These calculated values have been blurred a little, so none is exact

When a C-on-O substitution paired with a Ti-on-Hf substitution (CO–TiHf) in baddeleyite-type HfO$_2$ is calculated with approximate HSE06, the E$_{bind}$ (neutral defects, positive = bound) is 1.06 eV.
We ran approximate HSE06 on a Mg-on-Si substitution paired with a Mg-on-Si substitution (MgSi–MgSi) in 4H-SiC (space group P6$_3$mc) (remark: Mg_Si–Mg_Si can rearrange into a lower defect) and found that its E$_{bind}$ (($\mathrm{Mg_{Si}}$–$\mathrm{Mg_{Si}}$)$^{2-}$ formed from $\mathrm{Mg_{Si}}^{1-}$ + $\mathrm{Mg_{Si}}^{1-}$, positive = bound) is -0.5 eV.
We ran approximate HSE06 on a Be-on-Al substitution paired with a Ti-on-Al substitution (BeAl–TiAl) in AlN and found that its E$_{bind}$ (neutral defects, positive = bound) is 3.42 eV.